# Properties predicted by machine learning for possibly hypothetical materials (not simulated directly)

Compound, Symmetry, Functional, Photovoltaic efficiency limit of a 0.5 μm film from direct optical transitions [%]
GaS6Se5Sn3Sr5Y, #36, ML-r2SCAN+rVV10 shifted to the HSE06 gap, 21
Ac3BiO12Rb4, #229, ML-r2SCAN shifted to the HSE06 gap with spin–orbit coupling, 18
CaLa4N4O, #123, ML-r2SCAN shifted to the HSE06 gap, 22
As3La2O12Y, #11, ML-r2SCAN shifted to the HSE06 gap, 0